Approximate values from a learned model (not calculations)

When ReCO4N3H6 [P-1] is calculated with ML-r2SCAN + spin-orbit coupling, the conduction-band spin-splitting coefficient α is 0.0000 eV Å.
We ran ML-r2SCAN + spin-orbit coupling on Cu1 Ge1 Ir1 S4 [Imma] and found that its conduction-band spin-splitting coefficient α is 0.0000 eV Å.
When C9H8N2O7 [Fdd2] is calculated with ML-r2SCAN + spin-orbit coupling, the conduction-band spin-splitting coefficient α is 0.0172 eV Å.
When Br1 Pb1 S1 [C2/m] is calculated with ML-r2SCAN + spin-orbit coupling, the conduction-band spin-splitting coefficient α is 0.0000 eV Å.
When FrLiAgCl3 [Cmcm] is calculated with ML-r2SCAN + spin-orbit coupling, the conduction-band spin-splitting coefficient α is 0.0000 eV Å.
When Cr2 K2 O8 Pd1 [P-1] is calculated with ML-r2SCAN + spin-orbit coupling, the conduction-band spin-splitting coefficient α is 0.0000 eV Å.
We ran ML-r2SCAN + spin-orbit coupling on B1 H1 O3 Sr1 [Pca2_1] and found that its conduction-band spin-splitting coefficient α is 0.0547 eV Å.
When Br6 Hg1 Ru1 [C2/m] is calculated with ML-r2SCAN + spin-orbit coupling, the conduction-band spin-splitting coefficient α is 0.0000 eV Å.
We ran ML-r2SCAN + spin-orbit coupling on C1 Cl2 Dy2 [R-3m] and found that its conduction-band spin-splitting coefficient α is 0.0000 eV Å.
When Br1 I1 Zn1 [Cmmm] is calculated with ML-r2SCAN + spin-orbit coupling, the conduction-band spin-splitting coefficient α is 0.0000 eV Å.
We ran ML-r2SCAN + spin-orbit coupling on Br3 K2 Na1 [P-3m1] and found that its conduction-band spin-splitting coefficient α is 0.0000 eV Å.
When Br1 Cl1 F4 In2 [R3m] is calculated with ML-r2SCAN + spin-orbit coupling, the conduction-band spin-splitting coefficient α is 0.0925 eV Å.
We ran ML-r2SCAN + spin-orbit coupling on K8Y3LuAg4Br18Cl6 [Pbcm] and found that its conduction-band spin-splitting coefficient α is 0.0000 eV Å.
When Sn3 Sr1 Te4 [Pm] is calculated with ML-r2SCAN + spin-orbit coupling, the conduction-band spin-splitting coefficient α is 1.0811 eV Å.
When Ba1 Cl8 Rb6 [Fm-3m] is calculated with ML-r2SCAN + spin-orbit coupling, the conduction-band spin-splitting coefficient α is 0.0000 eV Å.
We ran ML-r2SCAN + spin-orbit coupling on B2 Li3 Lu1 O6 [P2_1/c] and found that its conduction-band spin-splitting coefficient α is 0.0000 eV Å.
We ran ML-r2SCAN + spin-orbit coupling on SrCa5Se6 [C2/m] and found that its conduction-band spin-splitting coefficient α is 0.0000 eV Å.
We ran ML-r2SCAN + spin-orbit coupling on Fr2 Hg1 Se2 [C2/m] and found that its conduction-band spin-splitting coefficient α is 0.0000 eV Å.
When Ba3 Ca1 O9 Sb2 [P-3m1] is calculated with ML-r2SCAN + spin-orbit coupling, the conduction-band spin-splitting coefficient α is 0.0000 eV Å.
We ran ML-r2SCAN + spin-orbit coupling on Au7 Er2 Mg7 S24 Y7 [P2_1/m] and found that its conduction-band spin-splitting coefficient α is 0.0000 eV Å.
When Br2 O3 Se1 Zn2 [P2_1/c] is calculated with ML-r2SCAN + spin-orbit coupling, the conduction-band spin-splitting coefficient α is 0.0000 eV Å.
When Ba2 O5 Te1 [Pnma] is calculated with ML-r2SCAN + spin-orbit coupling, the conduction-band spin-splitting coefficient α is 0.0000 eV Å.
When Ge8H5F3N2O [P-1] is calculated with ML-r2SCAN + spin-orbit coupling, the conduction-band spin-splitting coefficient α is 0.0000 eV Å.
When Ba1 Na2 Sb2 Sr1 [Cm] is calculated with ML-r2SCAN + spin-orbit coupling, the conduction-band spin-splitting coefficient α is 0.0906 eV Å.